# Surrogate-model predictions for real and hypothetical materials (not calculations)

amorphous W0.6Al0.28Si0.12O2.075N0.256 was studied in ML-r²SCAN with HSE06's shift (remark: a learned potential made the glass; this method failed a lab check), where its predicted Tauc gap equals 3.89 eV.

amorphous Al78Ba13Fe9 oxynitride with 14% N was studied in ML-r²SCAN with HSE06's shift (remark: a learned potential made the glass; this method failed a lab check), where its predicted Tauc gap equals 4.41 eV.